Properties predicted by machine learning.

formula; space group; system; functional; remark; result
HfCuLa2O6; C2/m; -; ML-r2SCAN+U and HSE06; -; electronic part of the relative permittivity (ε_el) 4.42
ordered AgGaTe0.5Se1.5; C2; Sb_Se; ML-DFT-HSE06; further charges may be stable; (0/-1) acceptor level above the valence band 0.71 eV
TiCrLiO4; P-421m; -; ML-r2SCAN+U+rVV10; -; shear modulus G 79 GPa
CaMgSc4Ge3Pd2Au3; P4/nmm; migration of the Pd interstitial, path: the easiest; ML-r2SCAN on a learned potential's paths; -; diffusion energy barrier 0.60 eV
(123)-oriented Sn2RuMg8 surface; Immm; -; ML-DFT-PBEsol; -; surface energy 0.76 J/m2
β-Al1.25In0.25Ga0.5O3/β-Al0.25Ga1.75O3 on β-Al0.75In0.25GaO3(−201); -; -; an ML model of a dielectric-dependent hybrid+SOC; this method failed a lab check; conduction band step from β-Al1.25In0.25Ga0.5O3 to β-Al0.25Ga1.75O3 -0.61 eV
Ba2O2H2ICl; P3m1; -; ML-DFT-HSE06; -; estimated band-gap energy 4.76 eV
a-Hf0.64Al0.36Ox; -; -; ML-DFT-r2SCAN; a learned potential made the glass; low-frequency dielectric constant 15.7
Ag3Ni8ZnAlSc2; P1; -; ML-DFT-r2SCAN; -; E_f -0.24 eV per atom
amorphous Cu56Sr26Mg18 oxynitride with 17% N; -; -; ML-DFT-r2SCAN; a learned potential made the glass; low-frequency dielectric constant 13.0
TaPt on a-HfSiO4; -; -; ML-DFT-r2SCAN; "a learned potential made the glass; this method failed a lab check"; effective gate work function φ_m,eff 4.46 eV
(20-1)-oriented PtGeSeO2 surface; C2/m; from the bulk band edges; ML-r2SCAN+rVV10; -; IP 5.75 eV